Neural-network predictions:

When the (110) face of Er3Cu3HfSi2 in Cmc21, orthorhombic is calculated with ML-r2SCAN meta-GGA, the E_surf is 1.5 J/m2.